Estimates, from a fitted model

Columns: ML-estimated lattice constant c [angstroms]; ML-estimated Debye temperature [K]; ML-estimated highest phonon frequency [cm^-1]
P-62m Mn3VNi3As2 is 4.090 314 305
P63/mmc CsLuO2 is 15.15 292 509
R3c InH12Cs3O3F6 is 10.99 183 2403
Nb₂MnB₂ (P4/mbm, No. 127) is 3.128 668 657
YMnSbO (P4/nmm, No. 129) is 9.78 273 417
Fe₁₅Ga₂₆ (I4̄2d, No. 122) is 6.09 357 281
K₃V₂Br₉ (P6₃/m, No. 176) is 10.32 141 281
Cr₀.₀₉Ir₀.₉₁O₂ (P4₂/mnm, No. 136) is 3.999 442 795
CoGaS₇Sb₃ (P6₃, No. 173) is 10.17 237 388
TmCu₂P₂ (I4/mmm, No. 139) is 8.60 334 360
Tm₄Ge₂S₃O₇ (I4₁/amd, No. 141) is 9.31 374 719
P4/mmm BaSi2As2O is 9.32 262 748
Re₂BaO₈ (P31m, No. 157) is 9.17 204 1011